Values estimated by a neural network for possibly hypothetical materials

ReO3 contact to H-terminated diamond(001) by ML-r2SCAN with HSE06 band edges (remark: this method failed a lab check) -> n-type Schottky barrier height 4.91 eV
GaN3Sr3 (P6_3/m, hexagonal), H_i defect by ML-r2SCAN with HSE06 band edges (remark: further charges may be stable) -> (+/0) defect level above the top of the valence band 1.41 eV
P-3m1 MgCl2(0001) on R-3m Ba3As2O8(0001) by ML-r2SCAN+rVV10 with HSE06 band edges -> VBO (MgCl2 − Ba3As2O8) -3.38 eV
Co4Ga3Mn (Fmm2, orthorhombic) by ML-PBEsol -> predicted E_gap 0.00 eV
HgInLiS6Zn3 (P1, triclinic) by ML-r2SCANh -> formation energy from the elements -0.92 eV atom⁻¹
P-4m2 InGaAs2(100) [zincblende (110)] contacted by Pm-3n V3Sn(111) by ML-r2SCAN+rVV10 with HSE06 band edges (remark: this method failed a lab check) -> n-type Schottky barrier height 0.02 eV
a-SiAsTe (atomic ratio Si:As:Te = 16:10:74) by an ML model of a learned potential -> mass density 4.98 g/cm³
CrSi4V (P2, monoclinic), Va_Si⁰ defect, Si-rich conditions by ML-r²SCAN -> formation energy E_f 1.67 eV
FLiNiO4Se (P-1, triclinic) by ML-r2SCAN+U and HSE06 -> high-frequency dielectric constant ε∞ 2.82
La5Sc4 (I4/mmm, tetragonal) by ML-r²SCAN -> plasma frequency ωp 2.69 eV
Cd3Fe6H8LaSi6Zr3 (C2/c, monoclinic) by ML-PBEsol -> bulk modulus B0 138 GPa
B2Mo2O5 (Cmmm, orthorhombic) by ML-r²SCAN -> predicted E_gap 0.67 eV
Al4O7Sn (Cmcm, orthorhombic) by ML-HSE06 -> predicted E_gap 4.64 eV
a-Si–Al–Y–O–N (17 at.% Si, 15 at.% Al, 6.6 at.% Y, 51.6 at.% O and 9.8 at.% N) by ML-r²SCAN (remark: a learned potential made the glass) -> formation energy E_f -2.81 eV atom⁻¹
Ga2InLaS6 (C2/c, monoclinic) by ML-r²SCAN -> formation energy from the elements -1.19 eV atom⁻¹
monolayer WS2 on NbN(100) by ML-r2SCAN+rVV10 with HSE06 band edges (remark: this method failed a lab check) -> n-type Schottky barrier height 0.24 eV
H6Sr3W (Fm-3m, cubic) by ML-r²SCAN -> valence-band hole effective mass 7.7 m0
MgNi4Ru (I4/mcm, tetragonal), Vac_Ru⁰ defect, Ru-rich conditions by ML-r²SCAN -> formation energy E_f 1.25 eV
F-43m ZrCoBi(110) deposited on P6_3mc InN(10-10) by ML-r2SCAN+rVV10 (remark: this method failed a lab check) -> work of separation (WoS) 2.34 J m-2
Al2MgSb4Si(110) surface (I-42m, tetragonal) by ML-r2SCAN+rVV10 -> ionization energy 5.13 eV
As2CuLiMn2(001) surface (P-4m2, tetragonal), from the bulk band edges by ML-HSE06 -> ionization energy 3.61 eV
Cd contact to AlN(0001) by ML-r2SCAN with HSE06 band edges (remark: this method failed a lab check) -> n-type Schottky barrier height 1.95 eV
IrRuSe6Ta (P1, triclinic), Ta_Se defect, Δμ at the growth limit of lowest defect ΔHf by ML-r2SCAN+rVV10 with HSE06 band edges (remark: further charges may be stable) -> defect formation enthalpy with the Fermi energy at midgap 4.29 eV
U2Re3Si5 (P4/mnc), (100) surface by ML-RPBE -> workfunction 3.99 eV
Ni3P4PtY2 (P-4m2, tetragonal) by ML-r²SCAN -> predicted E_gap 0.00 eV
crystalline MgMo on amorphous ZrO2 by ML-r²SCAN (remark: a learned potential made the glass) -> unrelaxed work of separation 2.76 J m-2
Ir2ScSi2 (I4/mmm, tetragonal) by ML-r²SCAN -> intrinsic resistivity at 300 K 21.0 μΩ·cm
NaCu2Ta4O12 (Immm), neutral O vacancy, O-rich by ML-r²SCAN -> formation energy E_f 4.12 eV
Bi4CuLi7Sr2 (Imm2, orthorhombic) by ML-r²SCAN -> valence-band hole effective mass 0.276 m0
a-Sc–Al–O (26.4 at.% Sc, 13.6 at.% Al and 60 at.% O) by ML-r2SCAN with HSE06's shift (remark: a learned potential made the glass; this method failed a lab check) -> predicted Tauc-plot optical bandgap 5.61 eV
a-SiCN:H (37 at.% Si, 17 at.% C, 17 at.% N and 29 at.% H, mass density 2.202 g cm⁻³) by ML-r2SCAN+rVV10 (remark: a learned potential made the glass) -> Young's modulus 123 GPa
Ge0.21875Si0.78125–AlP0.5As0.5 heterointerface grown on GaAs(001) by ML-HSE06 with spin–orbit coupling (remark: this method failed a lab check) -> VBO (Si0.78125Ge0.21875 − AlAs0.5P0.5) 0.75 eV